Estimates, from a fitted model

Each compound, then its ML-estimated highest zone-centre phonon frequency [cm⁻¹]
NbFe₀.₉₉₄₅Er₀.₁₇₅₅Se₃ 296
RbNiC₂ 1966
ZrGe 265
SmPd₂Si₂ 408
P₆Cl₄V₀.₂O₁.₈ (P2₁/c) 923
KCr(SiO₃)₂ 1050
Na₄CdP₂ (R-3m) 339
VHNi₂O₅ 1767